We used a machine-learned model to estimate what the named method would give for every value below; these are not calculations or measurements. Some random noise has been added.

If ML-predicted DFT (r2SCAN) is used for an interstitial copper atom at the interface between HfSi₂ (C49) and Ge(110) (remark: an idealized interface), the resulting segregation energy is -2.5 eV.
With exchange and correlation described by ML-predicted DFT (r2SCAN), the segregation energy (negative when the best interface site is more stable than a site inside the semiconductor) for the Hf₅Si₃/Si(111) interface with one zirconium atom in an interstitial position (remark: an idealized interface) is about -2.52 eV.
The ML-predicted DFT (r2SCAN) value of the segregation energy per atom (most stable interface position minus a position inside the semiconductor) for germanium substituting for Si at the buried interface of Ag-covered Si(110) (remark: an idealized interface) is 0.1 eV.
For the segregation energy per dopant atom of one niobium atom in an interstitial position at the junction of Pt₃In and Si(110) (remark: an idealized interface), ML-predicted DFT (r2SCAN) yields -2.7 eV.
The ML-predicted DFT (r2SCAN) data give the bulk-to-interface transfer energy (dopant energy at the best interface site minus that in the semiconductor) for the Pd_i defect where Cd (hcp) meets Si(110) (remark: an idealized interface) as -1.62 eV.
With the ML-predicted DFT (r2SCAN) functional, the segregation energy (negative when the best interface site is more stable than a site inside the semiconductor) for Mg (hcp) on SiGe(110) with antimony on a host lattice site at the interface (remark: an idealized interface) works out to -1.40 eV.
In ML-predicted DFT (r2SCAN), the interfacial dopant segregation energy associated with zinc on the Si sublattice at the boundary between Si(100) and a film of NbN (remark: an idealized interface) is -1.70 eV.
The dopant segregation energy (positive if the dopant prefers the semiconductor interior to every interface site) obtained with ML-predicted DFT (r2SCAN) for Au on SiGe(100) with a single zinc interstitial at the interface (remark: an idealized interface) is about -2.5 eV.
The value we adopt for the ML-predicted DFT (r2SCAN) segregation energy (best interface site versus semiconductor bulk, negative values favour pile-up) of a substitutional aluminum atom in the interfacial region of YSb/SiGe(110) (remark: an idealized interface) is -0.31 eV.
According to ML-predicted DFT (r2SCAN), the bulk-to-interface segregation energy for an interface between Zr₀.₉Y₀.₁O₁.₉₅ and Si(100) containing lithium at an interstitial site (remark: an idealized interface; a learned potential made the glass) equals -1.89 eV.
Q: What is the ML-predicted DFT (r2SCAN) segregation energy (final minus initial energy as the dopant leaves the semiconductor interior for the best interface site) for interstitial hafnium at the plane of contact between Nb₃Ge and Si(111) (remark: an idealized interface)? A: about -3.2 eV.
[ML-predicted DFT (r2SCAN)] The segregation energy for one chlorine atom in an interstitial position at the interface of Si(100) with an overlayer of VRh (remark: an idealized interface) is -2.3 eV.
Question: For an extra vanadium atom between lattice sites at the interface that Ge(100) forms with Sc₀.₉Si₀.₁O₁.₅₅ (remark: an idealized interface; a learned potential made the glass), what is the segregation energy in ML-predicted DFT (r2SCAN)? Answer: -3.43 eV.
In the ML-predicted DFT (r2SCAN) description of Cr₃Ga on Si(100) with the sulfur interstitial at the interface (remark: an idealized interface), the dopant segregation energy (positive if the dopant prefers the semiconductor interior to every interface site) is about -2.9 eV.
